Approximate values from a learned model for known or invented materials (not first-principles results):

ML-r²SCAN with HSE06 band edges run on ZnCO3 (zinc carbonate) in R-3c, Zr-on-O substitution (ZrO), at the chemical potential limit most favorable to the defect (remark: further charges may be stable) finished: formation energy with Fermi level at valence band top (charge +1) = 3.61 eV
ML-r²SCAN with spin–orbit coupling run on As2O3F4 in Pcca finished: valence spin splitting coefficient α = 0.0000 eV Å
ML-r²SCAN run on CrYN3 in P21/m, at a temperature of 300 K finished: four phonon percent of heat carrying phonons scattering = 3.71
ML-r²SCAN run on IrCu4Zr in F-43m finished: mean sound speed = 2.93 km/s
ML-r²SCAN run on Cd8Mg4S9O3 in P-43m, at a temperature of 300 K finished: frequency below which heat is carried (90%) = 91 cm-1
ML-r²SCAN+rVV10 run on La2PtGa2 in C2/c finished: cohesive energy = 5.04 eV/atom
ML-r²SCAN run on NiGa3Zn in C2/c finished: width of hyperbolic range = 0.000 eV
ML-r²SCAN run on Sr2Pt6SiB in R-3m finished: Young's modulus = 124 GPa
ML-r²SCAN+U run on WZnO3F2 in Cmcm finished: vibrational free energy (200 K) = 50.0 meV/atom
ML-r²SCAN shifted to the HSE06 gap run on Rb3LiZr2O6 in C2/m finished: onset of direct absorption at 1 per μm = 5.74 eV
ML-r²SCAN run on Zn5Ni3La2 in P-4m2 finished: permittivity at 633 nm (ε1) = -9.0
ML-r²SCAN run on Pb2Pd3SnNb3 in Immm finished: rms Fermi velocity = 3.28 ×10⁵ m/s